Estimated by a model fitted to DFT

Formula & Theory & Work of separation [J/m²] \\
\hline
P42/nmc HfO2(100) on R-3m Sr3P2O8(01-12) & ML-predicted r2SCAN+rVV10 & 1.9 \\